# Surrogate-model predictions for known or invented materials

K₇ScAl₂Se₈ (R3c) | ML-r2SCAN+rVV10 and r2SCAN | mean longitudinal polar phonon 22.2 meV
BaNiBi (P63/mmc) | ML-r2SCAN+rVV10 | cohesive energy with spin-orbit coupling 3.51 eV/atom
Ti₂SiP (P6₃/mmc) | ML-DFT (r2SCAN) | absorption of a small sphere in water (700 to 1350 nm) 5.42 μm²/μm³
BiPO₅ (I4₁/a) | ML-r2SCAN+U shifted to the HSE06 gap | predicted onset above band gap 0.348 eV
Sr₁₂Ca₃Mg₄Pt₈ (R3m) | ML-DFT (r2SCAN) | elastic constant (C11) 57 GPa
BaCaZnGa₃ (Fmmm) | ML-DFT (r2SCAN) | interband ε2 (1 eV) 25.4
La₄AuGa₃ (Pmm2) | ML-DFT (r2SCAN) | resistivity times mean free path along worst axis 48.5 ×10⁻¹⁶ Ω m²
CaZnTi₂O₆ (R3), T/K = 300 | ML-DFT (r2SCAN) | tunnelling percent of conductivity 14.8
SrBeSiO4 (P21/c) | ML-hybrid DFT (HSE06) | predicted least direct gap 6.92 eV
Ba4SrYSbTe2O13 (P-1) | ML-r2SCAN shifted to the HSE06 gap | refractive index at 589 nm 2.08
CaPS₄ (P2₁/c) | ML-r2SCAN+rVV10 | hole density of states mass 3.80 m_e
VRh₂PtN (P4/mmm) | ML-DFT (r2SCAN) | sunlight absorbed by an opaque piece 32.0 %
La2Ni4FeB4 (P21/c) | ML-DFT (r2SCAN) | reflectance (633 nm) 53.3 %
RbAs₄F₁₃ (I4̄) | ML-DFT (r2SCAN) | mean phonon frequency 258 cm-1
Cs₃SrCd₂F₉ (P3̄m1) | ML-r2SCAN shifted to the HSE06 gap | Abbe number 80
Sc2Ir2O7 (C2/m), Zr on Sc's site, in the growth that favours it most | ML-r2SCAN with HSE06 band edges (remark: further charges may be stable) | formation energy with Fermi level at valence band top (charge 0) 1.20 eV
As₂Se (P2₁/m) | ML-r2SCAN+rVV10 | widest phonon gap 8 cm-1
NaYMgMoO₆ (Cm) | ML-DFT (r2SCAN) | total infrared intensity 9487 km/mol
SeCsTaS4 (P21/m) | ML-r2SCAN+rVV10 | gap slope with pressure -43 meV/GPa
Cu2InAlTe4 (I-4), Mn on Al's site | ML-r2SCAN+rVV10, against HSE06's band edges | defect's deepest level, from the nearer band edge 0.330 eV
HfB₂Pt₁₀Rh (P31m) | ML-DFT (r2SCAN) | absorption of a small sphere in water (700 to 1350 nm) 3.89 μm²/μm³
ZnSnAs (R-3m) | ML-r2SCAN+rVV10 | cohesive energy 2.80 eV/atom
La₃Ga₆Bi₂Rh₈ (P4/nbm) | ML-DFT (r2SCAN) | resistivity times mean free path along worst axis 45.3 ×10⁻¹⁶ Ω m²
Sc2Al (I4/mmm) | ML-DFT (r2SCAN) | elastic constant (C12) 46 GPa